Estimated by a model fitted to DFT

With ML-estimated r2SCAN+rVV10, we obtain for Sr3SiO(010) grown on KNdS2(0001) an interfacial work of separation of 0.76 J/m^2. Calculations on NiGe(101) grown on ScPt(110) with ML-estimated r2SCAN+rVV10 yield an interfacial work of separation of 2.66 J/m^2. Calculations on Rh(110) grown on AuSn(10-10) with ML-estimated r2SCAN+rVV10 yield an interfacial work of separation of 3.28 J/m^2. With ML-estimated r2SCAN+rVV10, we obtain for Nb3S4(10-10) grown on Ir(100) an interfacial work of separation of 2.97 J/m^2. Calculations on P63/mmc Mg(0001) on P3221 SiO2(10-10) with ML-estimated r2SCAN+rVV10 (remark: this method failed a lab check: work of separation) yield an interfacial work of separation of 2.65 J/m^2. With ML-estimated r2SCAN+rVV10, we obtain for Ta2N(0001) grown on ZnSiO3(100) (remark: this method failed a lab check: work of separation) an interfacial work of separation of 2.72 J/m^2. With ML-estimated r2SCAN+rVV10, we obtain for P63/mcm Zr5Al3C(10-10) on I-42d CdSiAs2(110) (remark: this method failed a lab check: work of separation) an interfacial work of separation of 2.22 J/m^2. With ML-estimated r2SCAN+rVV10, we obtain for cubic PbTiO3(100) grown on SrSb2O6(10-12) an interfacial work of separation of 1.49 J/m^2. With ML-estimated r2SCAN+rVV10, we obtain for Pn-3m Ag2O(100) on P-4m2 HgCdTe2(001) [zincblende (100)] an interfacial work of separation of 1.14 J/m^2. With ML-estimated r2SCAN+rVV10, we obtain for CuMnAs(001) grown on Sr3As4(110) (remark: this method failed a lab check: work of separation) an interfacial work of separation of 1.63 J/m^2. Calculations on Sr(001) bonded to SrO-terminated SrTiO3(001) with ML-estimated r2SCAN+rVV10 (remark: this method failed a lab check: a work of adhesion's change between two substrates) yield an interfacial work of separation of 0.54 J/m^2. With ML-estimated r2SCAN+rVV10, we obtain for Nb(110) bonded to Ta-terminated tungsten carbide-type TaN(10−12) (remark: this method has passed no lab check, and failed one on pairs that react) an interfacial work of separation of 4.01 J/m^2. Calculations on bcc W(110) grown on YIr2(111) with ML-estimated r2SCAN+rVV10 yield an interfacial work of separation of 4.39 J/m^2. With ML-estimated r2SCAN+rVV10, we obtain for ScSi(001) grown on SrO(100) (remark: this method failed a lab check: work of separation) an interfacial work of separation of 1.13 J/m^2. Calculations on hexagonal MoTe2(0001) grown on ZnF2(110) with ML-estimated r2SCAN+rVV10 yield an interfacial work of separation of 0.29 J/m^2. Calculations on TiSe2(0001) grown on Zr(10-10) with ML-estimated r2SCAN+rVV10 yield an interfacial work of separation of 2.41 J/m^2. With ML-estimated r2SCAN+rVV10, we obtain for Os(0001) grown on Y4C5(110) an interfacial work of separation of 3.03 J/m^2. With ML-estimated r2SCAN+rVV10, we obtain for W2C(101) grown on Cu3AsS4(010) (remark: this method failed a lab check: work of separation) an interfacial work of separation of 3.35 J/m^2. Calculations on Pnma CaZrO3(100) on Cc Ga2Se3(010) with ML-estimated r2SCAN+rVV10 yield an interfacial work of separation of 1.03 J/m^2. Calculations on I-42d CaGeN2(110) on Fm-3m KBr(100) with ML-estimated r2SCAN+rVV10 yield an interfacial work of separation of 0.36 J/m^2. Calculations on Ba4As2O(110) grown on hexagonal CdSe(10-10) with ML-estimated r2SCAN+rVV10 yield an interfacial work of separation of 0.73 J/m^2. Calculations on Ru(0001) grown on AgCl(100) with ML-estimated r2SCAN+rVV10 (remark: this method failed a lab check: work of separation) yield an interfacial work of separation of 1.38 J/m^2. Calculations on Co(0001) bonded to Re-terminated ReB2(0001) with ML-estimated r2SCAN+rVV10 (remark: this method has passed no lab check, and failed one on pairs that react) yield an interfacial work of separation of 5.21 J/m^2. Calculations on NdSe(100) grown on BP(110) with ML-estimated r2SCAN+rVV10 (remark: this method failed a lab check: work of separation) yield an interfacial work of separation of 1.48 J/m^2.